# Neural-network predictions for known or invented materials

| formula | space group | functional | predicted band gap [eV] |
|---|---|---|---|
| NaCdZnAlS₄ | I4̄ | ML-DD-r²SCANH with spin-orbit coupling | 4.17 |
| Zr₂Bi₄WS₂O₁₉ | Pm | ML-HSE | 4.02 |
| Fr2KScF6 | Fm-3m | ML-HSE | 8.83 |
| ordered Na₃GaGeTe₃.₅S₀.₅ | P2₁ | ML-HSE | 2.01 |
| K₄PdAgAs₂ | C2/m | ML-HSE | 0.17 |
| Ca₅NiPt₂O₉ | C2/c | ML-HSE | 3.44 |
| C₉H₁₄N₂O₂ | P2₁ | ML-HSE | 5.32 |
| LiScF4 | Pbcn | ML-HSE | 9.18 |